ML estimates for known or invented materials.

orthorhombic Au$_{2}$O$_{3}$ (100)/monoclinic Ga$_{2}$O$_{3}$ (100) heterointerface / ML-r2SCAN+rVV10 with HSE06 band edges / valence band step from the substrate to the film: 0.87 eV